Rough figures, taken from calculations and perturbed at random.

Within approximate HSE06, the (3+/2+) defect level above the top of the valence band for the Si–C complex (Si_Zr–C_O) in m-ZrO2 comes to 2.8 eV.
Checked the approximate r2SCAN (-/2-) defect level above the top of the valence band for the N–Al complex (N_O–Al_Si) in quartz (SiO2) (P3221) and got about 4.94 eV.
With approximate r2SCAN, the (0/-) defect level above the top of the valence band for the W–N complex (W_Mo–N_S) in 2H-MoS2 (P63/mmc) is about 0.48 eV.
Here the (2+/0) defect level above the top of the valence band for the Si–Ge complex (Si_Y–Ge_Y) in cubic Y2O3 (Ia-3) is given by approximate PBE0 as 3.43 eV.
The predicted (2+/+) defect level above the top of the valence band for a La substitutional on Hf in monoclinic ordered Hf0.5Zr0.5O2 (Pc, an ordered alloy) (remark: the host may rearrange around La_Hf(+1); the host may rearrange around La_Hf(+2)), using approximate HSE06, is 0.04 eV.
With the approximate r2SCAN functional, the (3+/2+) defect level above the top of the valence band for W on Hf's site next to a vacancy of O in HfZrO4 (Pc, an ordered alloy) works out to about 2.33 eV.
Property: (0/-) defect level above the top of the valence band; system: Ga on Hf's site next to Sr on Hf's site in HfZrO4 (Pc, an ordered alloy) (remark: the host may rearrange around Ga_Hf–Sr_Hf(0); the host may rearrange around Ga_Hf–Sr_Hf(-1)); approximate PBE0 value: 1.19 eV.
